Task: estimate the ML-r²SCAN result for Lu2MgTaO5N (space group Pc).
Answer: ε_s 19.2

Task: estimate the ML-r2SCAN+rVV10 and HSE06 result for ZnGeAl4Se8 (space group P-4, No. 81).
Answer: ε_s 11.5

Q: What does ML-PBEsol+U give for Mn8Zn8Ga7BO32 (space group Imma, No. 74)?
A: The ε_s is 12.6.

Q: What does ML-r²SCAN give for Y4CO10 (space group Pmn21, No. 31)?
A: The ε_s is 12.5.

Q: What does ML-PBEsol+U give for Mn2ZrO4 (space group P4122, No. 91)?
A: The ε_s is 16.1.

Task: estimate the ML-r²SCAN result for K3RbCr2O8 (space group P-3m1, No. 164).
Answer: ε_s 8.1

Q: What does ML-r2SCAN and HSE06 give for Na3Ca2Fe3Ge3SeO13 (space group P-1, No. 2)?
A: The ε_s is 10.5.

Task: estimate the ML-r2SCANh result for KSrSiO3(OH) (space group P-1, No. 2).
Answer: ε_s 8.1

Q: What does ML-r²SCAN give for LaSF (space group P4/nmm)?
A: The ε_s is 16.3.

Task: estimate the ML-r²SCAN result for NaErGeO4 (space group Pnma).
Answer: ε_s 8.5

Task: estimate the ML-r²SCAN result for AuInZrS4 (space group Imma).
Answer: ε_s 28.5

Task: estimate the ML-r²SCAN result for CsSr2GeO4F (space group I4/mcm).
Answer: ε_s 10.5